Sr₃Pd₂Cu₂ (Pbcm, #57); ML-PBEsol; intrinsic resistivity at 300 K 23 μΩ-cm
ThCr₂B₂C (I4/mmm, #139); ML-PBEsol + SOC; intrinsic resistivity at 300 K 46 μΩ-cm
Ti₃Ni₈Ir₂₁ (R32, #155); ML-PBEsol + SOC; intrinsic resistivity at 300 K 67 μΩ-cm
BaCaPd (Pmma); ML-r2SCAN; intrinsic resistivity at 300 K 41 μΩ-cm
Ti4ZnC2 (Cmcm); ML-PBEsol; intrinsic resistivity at 300 K 33 μΩ-cm
Li₂Sr₃Sn₂ (Immm, #71); ML-r2SCAN; intrinsic resistivity at 300 K 92 μΩ-cm
Na₃Ni₇P₄ (C2/m, #12); ML-r2SCAN; intrinsic resistivity at 300 K 45 μΩ-cm
Y₈Ti₈SnAs₇ (I2₁2₁2₁, #24); ML-PBEsol; intrinsic resistivity at 300 K 110 μΩ-cm
CaAl₂B₂C₂ (Immm, #71); ML-r2SCAN; intrinsic resistivity at 300 K 22 μΩ-cm
BaPt₉CuSiAs₂ (I4̄m2, #119); ML-r2SCAN; intrinsic resistivity at 300 K 39 μΩ-cm
GdCoGa₅ (P4/mmm, #123); ML-r2SCAN; intrinsic resistivity at 300 K 16 μΩ-cm
Zr5Fe4Pd (P4/mmm); ML-PBEsol; intrinsic resistivity at 300 K 29 μΩ-cm
Ta2VAu2 (P2/m); ML-PBEsol + SOC; intrinsic resistivity at 300 K 51 μΩ-cm
Mn₂Fe₃Si₂Ge₈W (Cmcm, #63); ML-PBEsol; intrinsic resistivity at 300 K 87 μΩ-cm
Y₆Mg₅Al (Cmmm, #65); ML-PBEsol; intrinsic resistivity at 300 K 54 μΩ-cm
Zr₄SiMo₃P₃N (P1, #1); ML-PBEsol + SOC; intrinsic resistivity at 300 K 74 μΩ-cm
Rh₂AgB (R3m, #160); ML-r2SCAN; intrinsic resistivity at 300 K 10 μΩ-cm
SrCu2Ge (Pmmn); ML-PBEsol; intrinsic resistivity at 300 K 22 μΩ-cm
SrAl₄Ge₁₂ (Im3̄, #204); ML-PBEsol + SOC; intrinsic resistivity at 300 K 68 μΩ-cm
Ni₁₄AlSn (P4/mmm, #123); ML-r2SCAN; intrinsic resistivity at 300 K 10 μΩ-cm
LiLu₄Hf₆PtAu₂ (Fm3̄m, #225); ML-PBEsol + SOC; intrinsic resistivity at 300 K 102 μΩ-cm
Sb₃SeS₃ (P1̄, #2); ML-r2SCAN; intrinsic resistivity at 300 K 99 μΩ-cm
Ba₇Co (Im3̄m, #229); ML-PBEsol; intrinsic resistivity at 300 K 78 μΩ-cm
SnIrPbO₆ (Pmn2₁, #31); ML-r2SCAN; intrinsic resistivity at 300 K 67 μΩ-cm
EuCo₉Si₂ (I4₁/amd, #141); ML-r2SCAN; intrinsic resistivity at 300 K 53 μΩ-cm
NaAuIn (Pnma); ML-r2SCAN; intrinsic resistivity at 300 K 19 μΩ-cm
Sc₃AgS (Pnma, #62); ML-r2SCAN; intrinsic resistivity at 300 K 96 μΩ-cm
BaC₆ (P6₃/mmc, #194); ML-PBEsol; intrinsic resistivity at 300 K 12 μΩ-cm
AlTi₄N₅ (C2/m, #12); ML-r2SCAN; intrinsic resistivity at 300 K 36 μΩ-cm
FeAu6Se (P4/mmm); ML-r2SCAN; intrinsic resistivity at 300 K 34 μΩ-cm
Cr₃SiS₂ (C2/m, #12); ML-r2SCAN; intrinsic resistivity at 300 K 109 μΩ-cm
Y6IrIn2 (P-3m1); ML-r2SCAN; intrinsic resistivity at 300 K 109 μΩ-cm